an InAlSb (In fraction 0.3125)/In0.3125Al0.6875As0.75Sb0.25 heterostructure, pseudomorphic on ZnTe(001) was studied in ML-HSE06+SOC (remark: this method failed a lab check), where its conduction band discontinuity ΔEc (positive if higher in In0.3125Al0.6875As0.75Sb0.25) equals -0.42 eV.